compound, symmetry, functional, result
KAg2PO4, I-42m, "ML-HSE06, on the structure from r2SCAN", optical dielectric constant ε∞ calculated with HSE06 3.13
Cs2LiAlAs2, Cmce, ML-r²SCAN, r2SCAN electronic dielectric constant 6.23
CaMn(SO4)2, R-3, ML-HSE, ε_inf 2.75
LaCa(O2)2, Cm, "ML-HSE06, on the structure from r2SCAN", optical dielectric constant ε∞ calculated with HSE06 3.56